Please note that all values here are machine-learned estimates of the indicated method's results, not actual calculations or measurements. Some random noise has been added.

Estimated interface segregation energy (lowest-energy interface site minus semiconductor bulk site) for the Mo interstitial at the interface between Hf5Ga3 and Si (100) (remark: an idealized interface) (ML-r2SCAN meta-GGA): about -3.4 eV.
For the W_i defect at the interface of SiGe (100) with an overlayer of Ca (fcc) (remark: an idealized interface), the ML-r2SCAN meta-GGA segregation energy per dopant atom is -1.5 eV.
For the Sc_i defect in the interfacial region of Co/Si (100) (remark: an idealized interface), the segregation energy (minimum dopant energy over interface sites minus its energy within the semiconductor) at the ML-r2SCAN meta-GGA level of theory is -3.1 eV.
The ML-r2SCAN meta-GGA value of the segregation energy (minimum dopant energy over interface sites minus its energy within the semiconductor) for a single Cu interstitial where YGe meets Si (110) (remark: an idealized interface) is -1.68 eV.
For interstitial Cr at the interface of PtAl2 on Si (110) (remark: an idealized interface), the best-site segregation energy expected from ML-r2SCAN meta-GGA is -1.7 eV.
With exchange and correlation described by ML-r2SCAN meta-GGA, the segregation energy (best interface site versus semiconductor bulk, negative values favour pile-up) for Pt at an interstitial site in the interfacial region of SiO2/Ge (100) (remark: an idealized interface; a learned potential made the glass) is -1.0 eV.
The segregation energy (minimum dopant energy over interface sites minus its energy within the semiconductor) obtained with ML-r2SCAN meta-GGA for the Zr2Si (relaxed from COD 2310931)/Ge (100) interface with the In_Ge substitutional defect (remark: an idealized interface) is -1.3 eV.
The ML-r2SCAN meta-GGA segregation energy (minimum dopant energy over interface sites minus its energy within the semiconductor) for one Be atom in place of a host Si atom at the buried interface of HfGe-covered Si (111) (remark: an idealized interface) is -2.08 eV.
Method: ML-r2SCAN meta-GGA; property: interfacial dopant segregation energy; structure: an interstitial Ag atom at the junction of Hf3Ge2 (U3Si2 type) and Si (100) (remark: an idealized interface); value: -1.57 eV.
In the ML-r2SCAN meta-GGA description of a single Sc interstitial at the VGe2 (CrSi2 type)/Si (100) interface (remark: an idealized interface), the energy of segregation (dopant at the optimal interface site minus dopant in the semiconductor) is -2.69 eV.
When substitutional Be on the Si site at the SiGe (110) face beneath a layer of Sc (remark: an idealized interface) is treated with ML-r2SCAN meta-GGA, the segregation energy (dopant energy at the best interface site minus that inside the semiconductor) is about -0.6 eV.
Property: bulk-to-interface transfer energy (dopant energy at the best interface site minus that in the semiconductor); system: C occupying one Ge site at the interface that Ge (100) forms with Ca (remark: an idealized interface); ML-r2SCAN meta-GGA value: about -1.1 eV.
ML-r2SCAN meta-GGA | Gd3Si5 (AlB2 type with ordered vacancies) on SiGe (100) with a single Cl interstitial at the interface (remark: an idealized interface) | segregation energy (energy change on moving the dopant from inside the semiconductor to its most stable interface site) | -5.4 eV
For the segregation energy (energy change on moving the dopant from inside the semiconductor to its most stable interface site) for an extra N atom between lattice sites at an interface site in the YGe/SiGe (100) stack (remark: an idealized interface), the ML-r2SCAN meta-GGA value is -2.9 eV.
